CaAu5 in contact with Ge(111) by ML-r2SCAN meta-GGA => interface energy 0.1 J/m²